The room-temperature ML-estimated highest phonon frequency of KNi₂ is 279 cm⁻¹.
Note that the room-temperature ML-estimated Young modulus of TiGe₀.₇O₀.₃ is 260 GPa.
The ML-estimated Debye temperature Θ_D of Sn₂Bi₆Ru₃ is 194 K.
In what follows, the ML-estimated band gap of Cs₃LaAs₂S₈ is taken as 2.4 electronvolts.
In what follows, the ML-estimated Debye temperature Θ_D of SnRu₂Se is taken as 261 K.
ML-estimated band gap of Bi(LaO₂)₃ at 300 K: 0.71 eV
Moreover, NaErBi has an ML-estimated phonon thermal conductivity of 1.56 W/(m K).
Quick answer: LaZrNbO₆ has a room-temperature ML-estimated static relative permittivity of 35.4.
Specification: ML-estimated band gap of Cu₂Zn₀.₃₆Mg₀.₆₄SnS₄, 1.46 electronvolts
One useful number: AgNbRb2Te4 has an ML-estimated band gap of 1.1 eV.
The ML-estimated bandgap characteristic of K₄Ca₃Pb₄O₁₂ is 2.5 electronvolts.
ML-estimated volume per atom (FO₂RbSe): 18.96 Å³ per atom
Note that the room-temperature ML-estimated band-gap energy of K₃.₉₄Cs₀.₀₆Zr₃Se₁₅ is 2.11 eV.
In what follows, the ML-estimated high-frequency dielectric constant of Lu₂Zr₂O₇ is taken as 4.26.
Furthermore, Ba₂H₈PdO₈ exhibits an ML-estimated band gap of 2.54 electron-volts.
PdOSe, ML-estimated Debye temperature: 220 K (RT)